Estimated by a model fitted to DFT

| Formula | Functional | Remark | Result |
|---|---|---|---|
| Fm-3m Ag(111) on P63/mmc ZrNi3(10-10) | ML-estimated r2SCAN+rVV10 | - | work of separation per unit area 2.95 J/m^2 |
| Pd(110)/CoGe(100) stack | ML-estimated r2SCAN+rVV10 | - | work of separation per unit area 4.18 J/m^2 |
| ZrB₁₂(111)/Ta₂C(0001) stack | ML-estimated r2SCAN+rVV10 | - | work of separation per unit area 7.82 J/m^2 |
| MgMoN₂(0001)/MgO(100) stack | ML-estimated r2SCAN+rVV10 | - | work of separation per unit area 1.06 J/m^2 |
| P63/mmc Ti(0001) on Pnma Ir2Si(010) | ML-estimated r2SCAN+rVV10 | - | work of separation per unit area 5.78 J/m^2 |
| Nb₅N₆(10-12)/CaF₂(111) stack | ML-estimated r2SCAN+rVV10 | this method failed a lab check: work of separation | work of separation per unit area 0.93 J/m^2 |
| YB₂(10-11)/PaN(111) stack | ML-estimated r2SCAN+rVV10 | - | work of separation per unit area 2.78 J/m^2 |
| Pb(111)/LiZn(100) stack | ML-estimated r2SCAN+rVV10 | - | work of separation per unit area 1.33 J/m^2 |
| Pd₂Si(0001) (Fe2P type) with an Os(0001) overlayer | ML-estimated r2SCAN+rVV10 | this method has passed no lab check, and failed one on pairs that react | interface separation energy 3.83 J/m^2 |
| TiH₂(101)/CsO(011) stack | ML-estimated r2SCAN+rVV10 | this method failed a lab check: work of separation | work of separation per unit area 0.35 J/m^2 |
| CoSi(111)/ScCl₃(0001) stack | ML-estimated r2SCAN+rVV10 | this method failed a lab check: work of separation | work of separation per unit area 0.89 J/m^2 |
| AlSb(110)/NiBr₂(0001) stack | ML-estimated r2SCAN+rVV10 | - | work of separation per unit area 0.24 J/m^2 |
| GaAs(110)/Cu₃TaS₄(110) stack | ML-estimated r2SCAN+rVV10 | - | work of separation per unit area 0.83 J/m^2 |
| Rh(111) on WSi2(101) (molybdenum disilicide structure) | ML-estimated r2SCAN+rVV10 | this method has passed no lab check, and failed one on pairs that react | interface separation energy 4.7 J/m^2 |
| Ru(10-10)/HfSiO₄(101) stack | ML-estimated r2SCAN+rVV10 | this method failed a lab check: work of separation | work of separation per unit area 1.71 J/m^2 |
| LaZn(100)/Si(100) stack | ML-estimated r2SCAN+rVV10 | this method failed a lab check: work of separation | work of separation per unit area 3.73 J/m^2 |
| Ta-terminated Ta₂AlC(0001) (211 MAX type) with a Ca(111) overlayer | ML-estimated r2SCAN+rVV10 | this method has passed no lab check, and failed one on pairs that react | interface separation energy 2.3 J/m^2 |
| MnAs(10-10)/Cu₂SnTe₃(121) stack | ML-estimated r2SCAN+rVV10 | - | work of separation per unit area 0.99 J/m^2 |
| KF(100)/Sr₂ZnN₂(001) stack | ML-estimated r2SCAN+rVV10 | - | work of separation per unit area 0.96 J/m^2 |
| Ca(001) on B-ended MgB2(0001) (aluminium diboride structure) | ML-estimated r2SCAN+rVV10 | this method has passed no lab check, and failed one on pairs that react | interface separation energy 3.44 J/m^2 |
| P-6m2 WN(0001) on Pm-3m LaSn3(100) | ML-estimated r2SCAN+rVV10 | - | work of separation per unit area 3.51 J/m^2 |
| Mo₂N(001)/Ca₄Al₆O₁₃(100) stack | ML-estimated r2SCAN+rVV10 | this method failed a lab check: work of separation | work of separation per unit area 1.95 J/m^2 |
| Ta₂B(001)/ThO₂(110) stack | ML-estimated r2SCAN+rVV10 | this method failed a lab check: work of separation | work of separation per unit area 1.4 J/m^2 |
| K(111)/PbS(111) stack | ML-estimated r2SCAN+rVV10 | this method failed a lab check: work of separation | work of separation per unit area 0.95 J/m^2 |